Output of a DFT surrogate for materials that may not exist (not calculations).

Task: estimate the ML-r²SCAN result for CaRhIO6 (space group P-1, triclinic).
Answer: effective mass of holes 7.3 m_0

Q: What does ML-r²SCAN give for TiNiP2 (space group P63/mmc, hexagonal)?
A: The bulk modulus B is 159 GPa.

Task: estimate the ML-r2SCAN+rVV10 with HSE06 band edges result for tetragonal AlGaAs2 (100) [zincblende (110)]/rhombohedral CrCl3 (0001).
Answer: valence band lineup (AlGaAs2 measured from CrCl3) 2.79 eV

Task: estimate the ML-HSE06 with spin-orbit coupling where it matters, over all directions result for Al4Cd4In3GaO16 (space group Imma, orthorhombic).
Answer: electron effective mass m* 0.31 m_0